Machine-learning estimates, not calculations

surrogate r2SCAN+rVV10 gives a tetragonal zinc thiogallate (100)/orthorhombic GeAsSe(001) junction a W_sep of 0.23 J m⁻².
surrogate r2SCAN+rVV10 gives a cubic palladium(111)/orthorhombic copper monotelluride (001) junction a W_sep of 1.59 J m⁻².
surrogate r2SCAN+rVV10 predicts that Fm-3m ZrB12(100) on F-43m ZnS(110) (remark: this method failed a lab check: work of separation) has a W_sep of 1.15 J m⁻².
surrogate r2SCAN+rVV10 predicts that an orthorhombic Nb3B4(001)/tetragonal CdZnTe2(100) [zincblende (110)] junction (remark: this method failed a lab check: work of separation) has a W_sep of 1.95 J m⁻².
surrogate r2SCAN+rVV10 gives Fd-3m LiZn(100) on Pm-3m HoTl(100) a W_sep of 1.87 J m⁻².
surrogate r2SCAN+rVV10 gives a monoclinic InGa3N4(010) [wurtzite (11-20)]/tetragonal zinc germanium arsenide (100) junction a W_sep of 1.49 J m⁻².
surrogate r2SCAN+rVV10 predicts that a tetragonal titanium diantimonide (101)/hexagonal yttrium disilicide (10-10) junction has a W_sep of 1.38 J m⁻².
surrogate r2SCAN+rVV10 gives a hexagonal LaZn5(10-10)/trigonal Li2CeP2(0001) junction (remark: this method failed a lab check: work of separation) a W_sep of 1.28 J m⁻².
surrogate r2SCAN+rVV10 predicts that an orthorhombic BaAg2(011)/cubic dysprosium dihydride (111) junction has a W_sep of 1.06 J m⁻².
surrogate r2SCAN+rVV10 predicts that P6/mmm BaAg5(10-10) on Pbcn V2C(111) has a W_sep of 2.36 J m⁻².
surrogate r2SCAN+rVV10 gives a cubic cadmium telluride (110)/orthorhombic bismuth sulfide (100) junction a W_sep of 0.24 J m⁻².
surrogate r2SCAN+rVV10 gives an orthorhombic Ir3Si4(100)/orthorhombic Ir2Si(001) junction a W_sep of 3.96 J m⁻².